Approximate values: calculated results with some random noise added.

Checked the approximate r2SCAN+rVV10 with HSE06 band edges Schottky barrier to the conduction band for a Sc(0001) contact to ML WSi₂N₄ (remark: this method failed a lab check: a barrier's change between two contacts, against spectra) and got 0.3 eV.
When Cu(001) on SnO(001) (litharge structure) is treated with approximate r2SCAN+rVV10 with HSE06 band edges, the Schottky barrier to the conduction band is about -0.09 eV.
Within approximate r2SCAN with HSE06 band edges, the Schottky barrier to the conduction band for WC on Si(111) (remark: this method failed its lab check) comes to 0.75 eV.
Within approximate r2SCAN+rVV10 with HSE06 band edges, the Schottky barrier to the conduction band for Cmcm NiB(111) on F-43m GaP(110) (remark: this method failed a lab check: a barrier's change between two metals on one substrate) comes to about 1.20 eV.
For wurtzite-structured AlN(101̄0) with a Rh(111) overlayer, the Schottky barrier to the conduction band at the approximate r2SCAN+rVV10 with HSE06 band edges level of theory is 3.25 eV.
The predicted Schottky barrier to the conduction band for the rhombohedral Ti₂O₃(0001)/tetragonal BaSe₃(100) contact (remark: this method failed a lab check: a barrier's change between two metals on one substrate), using approximate r2SCAN+rVV10 with HSE06 band edges, is about 0.00 eV.
Turning to Cd on Ge(111), the approximate r2SCAN with HSE06 band edges Schottky barrier to the conduction band amounts to 0.6 eV.
What does approximate r2SCAN+rVV10 with HSE06 band edges give for the Schottky barrier to the conduction band of the rhombohedral PdCoO₂(0001)/cubic ZrO₂(111) contact (remark: this method failed a lab check: a barrier's change between two metals on one substrate)? 2.4 eV.
If you need the Schottky barrier to the conduction band for Pd deposited on CdSe(0001) (remark: this method failed a lab check: a barrier's change between two contacts on one III–V crystal; this method failed a lab check: a barrier's change between two nitrides or other such compounds on Si or Ge), approximate r2SCAN with HSE06 band edges gives about 0.30 eV.
In approximate r2SCAN+rVV10 with HSE06 band edges, the Schottky barrier to the conduction band associated with the monoclinic CoGe(100)/monoclinic BaBiO₃(111) contact (remark: this method failed a lab check: a barrier's change between two metals on one substrate) is 0.1 eV.
What does approximate r2SCAN with HSE06 band edges give for the Schottky barrier to the conduction band of Cr on β-Ga2O3(-201) (remark: this method failed its lab check)? about 0.27 eV.
The short answer is that the approximate r2SCAN with HSE06 band edges Schottky barrier to the conduction band for Sc₂Pt deposited on 4H-SiC(0001̄) (remark: this method failed its lab check) is 1.15 eV.
